Approximate values from a learned model for real and hypothetical materials

## La3WO7 (#38), 300 K
ML-r²SCAN results
κ_L (isotopically pure): 2.3 W/(m·K)

## melt-quenched amorphous SiO2-HfO2-MgO (molar ratio 47:28:25)
ML-r²SCAN+rVV10 results
remark: a learned potential made the glass
energy of formation ΔE_f: -3.2 eV atom⁻¹

## Zr3Si2 on Ge(001)
ML-r²SCAN results
interfacial energy: 0.4 J m-2

## In8Fe7BiF48 (#21), (110)-oriented surface, from the bulk band edges
ML-r²SCAN+U results
ionisation energy: 9.5 eV